# Values estimated by a neural network for possibly hypothetical materials (not calculations)

Calculations on Li2MgSbO6 in Fm-3m with ML-r²SCAN yield a predicted band gap of 0.00 eV.

Calculations on Mo$_{3}$Si/AlGaN$_{2}$(0001) with ML-r²SCAN yield an interface energy of 1.84 J/m².

With ML-r²SCAN, we obtain for PdH/SiGe(001) an interface energy of -0.70 J/m².

With ML-r²SCAN, we obtain for Am3 Ba4 O10 in I4/mmm, No. 139 a shear modulus of 52 GPa.

With ML-r2SCAN+rVV10, we obtain for C$_{9}$H$_{13}$NOS$_{2}$ in P2$_{1}$/m, No. 11 a predicted band gap of 3.10 eV.

Calculations on Co$_{58}$Ga$_{23}$Zr$_{19}$ glass with ML-r²SCAN (remark: a learned potential made the glass) yield a density of 8.13 g/cm³.

Calculations on cubic RbBr(110) on trigonal CaZn$_{2}$P$_{2}$(0001) with ML-r2SCAN+rVV10 with HSE06 band edges yield a valence offset (film less substrate) of -3.01 eV.

Calculations on a Ho5 S4 V1(110) slab in I4/m, No. 87 with ML-RPBE yield an adsorption energy of N by RPBE of -1.34 eV.

With ML-r²SCAN, we obtain for a LiAgMn$_{2}$F$_{10}$·2H$_{2}$O(1$\bar{1}$0) slab in P1, No. 1 a surface energy of 0.26 J/m2.

With ML-r2SCAN+rVV10, we obtain for a B1 Cl1 Ge1 N2(010) slab in Pca2$_{1}$, No. 29 an ionization energy of 7.73 eV.

With ML-r2SCAN+U+rVV10, we obtain for Rb2Fe3MoO3F9 in P21 (remark: without LO-TO splitting) a top optical phonon of 809 cm-1.

With ML-r2SCAN+rVV10, we obtain for a Cu1 Se4 Tl2 V1(30$\bar{2}$) slab in Cm, No. 8 a surface energy of 0.29 J/m2.

Calculations on the (01-18) surface of CdClF in R-3m with ML-r2SCAN+rVV10 yield a surface energy of 0.37 J/m2.

Calculations on the (01-11) surface of NbCrGaC in P-3m1 with ML-r²SCAN yield an adsorption energy of H2O by r2SCAN of -0.86 eV.

With ML-r2SCAN+rVV10 with HSE06 band edges, we obtain for orthorhombic Bi$_{2}$SiO$_{5}$(100) on monoclinic As$_{2}$Te$_{3}$(001) a valence offset (film less substrate) of -2.68 eV.

Calculations on TiSi$_{2}$(010) [Cmcm] covered by cubic HfN(100) with ML-r2SCAN+rVV10 (remark: this method failed a lab check) yield a work of separation of 2.78 J/m².

With ML-r²SCAN, we obtain for CaPt deposited on amorphous ZrO$_{2}$ (remark: a learned potential made the glass; this method failed a lab check) an effective work function of 3.60 eV.

With ML-HSE06, we obtain for a Ca6 Ga2 Ir1 O18 Zn3(01$\bar{1}$5) slab in R3c, No. 161 (from the bulk band edges) an ionization energy of 6.55 eV.

With ML-HSE06, we obtain for a chlorine-for-oxygen substitution (ClO) in Al1 O4 P1 in C2/m, No. 12 (remark: further charges may be stable) a transition level above valence band (+1/0) of 4.94 eV.

Calculations on a hydrogen interstitial defect (H$_{\mathrm{i}}$) in Cu3 La3 Sb4 in I$\bar{4}$3d, No. 220 with an ML model of the study of a defect (r2SCAN, against HSE06's band edges) (remark: further charges may be stable) yield a defect's formation energy in mid-gap, under the growth that favours it of 1.36 eV.

With ML-r2SCAN+rVV10, we obtain for Sn(100) deposited on B-terminated AlB$_{2}$(10$\bar{1}$4) (remark: this method failed a lab check) a work of separation of 1.35 J/m².

Calculations on Al1 B1 Ge1 O5 in P3$_{1}$, No. 144 with ML-HSE06 yield an electronic permittivity of 2.75.

Calculations on MgNiZrO4 in P1 with ML-r2SCAN+U yield a bulk modulus of 164 GPa.

With ML-r²SCAN, we obtain for Si in dilute solid solution in fcc Zr a heat of solution from its element of -0.94 eV.

Calculations on amorphous SiO2/HfO2 with an oxide layer of 50% Dy and 50% Ti with ML-r²SCAN (remark: a learned potential made the glass; this method failed a lab check; the HfO2 is largely crystalline) yield a threshold shift of -0.193 V.

With ML-r²SCAN, we obtain for amorphous SiO2/HfO2 with an oxide layer of 75% Sn and 25% B (remark: a learned potential made the glass; this method failed a lab check; the HfO2 is largely crystalline) a threshold shift of -0.041 V.

Calculations on N4 Sc7 Sr3 in Immm, No. 71 with ML-r²SCAN yield a predicted band gap of 0.00 eV.

With ML-r²SCAN, we obtain for KNbSiO5 in P21/c a mean electron mass of 1.78 m_e.

Calculations on Pt1 Ti3 Zr5 in P6$_{3}$/mcm, No. 193 with ML-r²SCAN yield a plasma frequency of 2.43 eV.

Calculations on the Ge$_{0.875}$Si$_{0.125}$/Ge$_{0.03125}$Si$_{0.96875}$ heterojunction, coherently strained to (001)-oriented Si$_{0.25}$Ge$_{0.75}$ with ML-HSE06 + SOC (remark: this method failed a lab check) yield a hole barrier from the first layer into the second of 0.51 eV.

With ML-r2SCAN+rVV10, we obtain for orthorhombic Cs$_{2}$P$_{3}$(100) covered by cubic CdSe(110) (remark: this method failed a lab check) a work of separation of 0.46 J/m².

Calculations on Pm-3m YZn(100) on P-4m2 Si3Ge(210) [diamond structure (310)] with ML-r2SCAN+rVV10 with HSE06 band edges (remark: this method failed a lab check) yield an electron barrier of 0.30 eV.